Machine-learning estimates, not calculations

formula	symmetry	system	theory	result
HfZrO4	Pc	Ga on Hf's site next to La on Hf's site, an ordered alloy	ML-predicted HSE06	fixed-charge binding energy for Ga_Hf(+1) + La_Hf(+1) → Ga_Hf–La_Hf(+2) 1.06 eV
β-Si3N4	-	Si_N-Cr_i complex	ML-estimated HSE06	defect-pair binding energy for Si_N(+1) + Cr_i(0) → Si_N–Cr_i(+1) 2.33 eV
orthorhombic Si2N2O	-	Cu at an interstitial site with the N vacancy as its nearest neighbour	surrogate HSE06	pair binding energy (v_N(-1) + Cu_i(+1) → v_N–Cu_i(0)) 3.06 eV
α-quartz SiO2	-	Cd_Si-V_O pair	ML-estimated HSE06	binding energy (positive if they attract) (Cd_Si(-1) + v_O(+2) → Cd_Si–v_O(+1)) 4.41 eV